Estimated by a model fitted to DFT

[estimated r²SCAN+rVV10] Pm-3m LuPd (100) on top of Cmcm YSi (111): work of separation = 2.55 J/m2
[estimated r²SCAN+rVV10] Ga2O3 (010) (β-gallia type) with a Pt3Sn (111) overlayer (remark: this method failed a lab check: a work of adhesion's change between two substrates): work of separation = 1.68 J/m2
[estimated r²SCAN+rVV10] P-3m1 Ag2F (10-10) on top of Fd-3m Ge (110) (remark: this method failed a lab check: work of separation): work of separation = 1.79 J/m2
[estimated r²SCAN+rVV10] P-62m TaN(10-11) on Cmcm TaB(010): work of separation = 4.36 J/m2
[estimated r²SCAN+rVV10] P4/nmm LiOH (001) on top of P63mc GaN (10-10): work of separation = 0.79 J/m2
[estimated r²SCAN+rVV10] P63/mcm Zr5Si3(0001) on C2/m TaAs2(20-1): work of separation = 2.83 J/m2
[estimated r²SCAN+rVV10] Pm-3m ZrIr3 (100) on top of Pm-3m SrTl (110): work of separation = 3.09 J/m2
[estimated r²SCAN+rVV10] P63/mmc WB2 (0001) on top of Fddd RuAl2 (001) (remark: this method failed a lab check: work of separation): work of separation = 4.58 J/m2
[estimated r²SCAN+rVV10] P4/mbm Ta3B2 (100) on top of Pnma SrCaGe (101) (remark: this method failed a lab check: work of separation): work of separation = 2.36 J/m2
[estimated r²SCAN+rVV10] Fe2P-type Pd2Si (11−21) with a Zn (0001) overlayer (remark: this method has passed no lab check, and failed one on pairs that react): work of separation = 1.97 J/m2
[estimated r²SCAN+rVV10] Fm-3m Au (110) on top of Im-3m Cr (111): work of separation = 3.64 J/m2
[estimated r²SCAN+rVV10] Pm-3m KMgF3 (110) on top of P-3m1 CaI2 (0001): work of separation = 0.22 J/m2